crystal, space group, case, method, remark, trap level Et − Ev (0/+) [eV]
Ag2CdGeTeSe3, Cm, F on Se's site, ML-DD-RSH-CAM, further charges may be stable, 0.92